Estimates, from a fitted model

# ML-estimated formation enthalpy per atom [eV/atom]; ML-estimated volume per atom [Å³]; ML-estimated melting temperature [K]
EuSBr: -2.14 26.6 1296
MgAg$_{2}$Bi$_{2}$TeS$_{4}$: -0.47 24.0 1050
GeO$_{3}$ (Imma): -1.12 13.54 759
PrCsF4: -3.94 18.45 1222
Gd$_{0.1}$Co$_{2.9}$O$_{4}$: -1.42 9.35 1795
Li$_{3}$PrB$_{10}$: -0.41 9.73 2206
TeAs$_{4}$O$_{13}$: -1.29 12.92 1019